BiOF(001) on a CaGeN2(001) substrate, fit 2 by ML-r²SCAN+rVV10 with HSE06 band edges => Ev(film) - Ev(substrate) -1.91 eV
HfTe2/ML WSSe (Se side down) contact by ML-r²SCAN+rVV10 => work of separation without relaxation 0.27 J/m^2